Estimates, from a fitted model

For each compound: ML-estimated formation enthalpy [eV/atom]; ML-estimated Debye temperature [K]; ML-estimated bulk modulus [GPa]
Be₂GeS₄ = -0.9 449 71
RbVGeO4 = -2.3 354 62
OZr₄ = -1.3 310 130
BaPdF₆ (R-3) = -2.5 258 45
InAgSn = -0.06 182 59
CdH₂ (Fm-3m) = 0.17 248 33
Na₆Co₂Te₃O₁₄ = -1.6 410 90
HoSbO₄ = -2.7 425 170
KP3O8 = -2.4 381 30
La₄P₃ = -1.5 265 78
Ta₈C₁₀.₄₄O₀.₅₆ = -0.66 531 300
BeBi = 0.14 217 53
YZr (Pm-3m) = -0.07 248 58
AlO = -2.8 656 130
Cs₃LaSc₂I₃Cl₉ = -2.2 153 16
Cd₁₇Al₁₂ (I-43m) = 0.02 236 63